These calculated values have been blurred a little, so none is exact.

As for the Bi–P complex (Bi_Si–P_Si) in diamond cubic elemental silicon, the binding energy Eb for neutral pair from neutral constituents (energy released on pairing) with approximate hybrid DFT (HSE06) comes out at about 0.62 eV.
For the bismuth oxybromide/bismuth selenide vdW heterojunction (remark: this method failed a lab check: barrier for holes), the valence band offset (Bi2Se3 relative to BiOBr) at the approximate r²SCAN+rVV10 with HSE06 band edges level of theory is about 1.8 eV.
The approximate DFT (r2SCAN) result for the upper limit of the migration energy for three-dimensional diffusion of diffusion of the N_As-V_As complex in ordered zinc-blende In0.5Ga0.5As (singly positive) is about 3.27 eV.
For the In-for-Si substitution in layer 4 of a-Ti0.62(Si,Ge)0.38/Si0.5Ge0.5 interface sample 1 (site 1, NN: 2 Ge + 2 Si), the electron SBH shift at the approximate HSE06 + spin-orbit coupling level of theory is about 0.55 eV.
Note that the approximate HSE06 + spin-orbit coupling valence band offset (InP relative to In0.4375Ga0.5625As0.8125P0.1875) for InP/In0.4375Ga0.5625As0.8125P0.1875 on InP(001) is -0.23 eV.
The approximate hybrid DFT (HSE06) prediction for the transition level (0/2−) above Ev of the Mg–Ti complex (Mg_Hf–Ti_Hf) in hafnium dioxide (No. 29) (remark: the host may rearrange around Mg_Hf–Ti_Hf(0)) is 1.6 eV.
[approximate hybrid DFT (HSE06)] The binding energy Eb for neutral pair from neutral constituents (energy released on pairing) for the N–Si complex (N_O–Si_La) in hexagonal lanthanum(III) oxide is about 2.91 eV.
The value we adopt for the approximate DFT (r2SCAN) Gibbs free energy of grain boundary segregation of W-doped Mo at 900 K is about 0.07 eV.
We report the approximate DFT (r2SCAN) highest solute-jump saddle-point energy Esp for Al migration by the vacancy mechanism in TaN (P-6m2, WC-type, on Ta's site, paired with a vacancy of Ta) (remark: 2 of the search's elastic bands or relaxations gave no result, which could hide a lower path) as about 1.7 eV.
According to approximate PBE0, the binding energy Eb for Al_Si^{0} + P_Si^{+} ⇌ (Al_Si–P_Si)^{+} (energy released on pairing) for the Al–P complex (Al_Si–P_Si) in zircon-type ZrSiO4 equals -0.1 eV.
Method: approximate r²SCAN with HSE06 band edges; property: Ec − EF at the interface; structure: HfRh on InAs(001) (remark: this method failed its lab check); value: -0.5 eV.
The short answer is that the approximate DFT (r2SCAN) 3D migration energy barrier Em for Sn migration by the interstitial mechanism in GaAs (F-43m, zinc-blende, charge 0) (remark: The lowest form's or the saddle's largest moves, in the smaller cell and then in HSE06, add up to over 0.8 Å, so HSE06's value is less sure) is 1.01 eV.
In approximate hybrid DFT (HSE06), the transition level (7+/6+) below Ec associated with the N–vacancy complex (N_O–V_O) in monoclinic hafnium dioxide (No. 14) (remark: the host may rearrange around N_O–v_O(+7); N_O–v_O(+7) may not be converged; N_O–v_O(+6) may not be converged) is about 5.2 eV.
For diffusion of the Cl_S-V_S complex in zinc-blende ZnS (triply positive) (remark: The guest and the vacancy have formal charges of one sign, so they may repel, and be kept together only by the definition), the 3D migration energy barrier Em at the approximate hybrid DFT (HSE06) level of theory is about 0.9 eV.
